ML estimates for possibly hypothetical materials:

When MgGaON (space group Pca21) is calculated with ML-hybrid DFT (HSE06), the electronic part of the relative permittivity (εel) is 3.85.

We ran ML-hybrid DFT (HSE06) on a Si self-interstitial (Si_i) in hexagonal Si2Te3 (silicon telluride) (space group No. 169) (remark: further charges may be stable) and found that its charge-state transition level (+/0) referenced to the VBM is 0.95 eV.

We ran ML-DFT (r2SCAN) on V7Ga2Sn (space group I4/mmm) and found that its bulk modulus B0 is 119 GPa.

We ran ML-DFT (r2SCAN) on monoclinic KNa7Pb2O7 (space group No. 14) and found that its conduction-band effective mass is 1.03 m_e.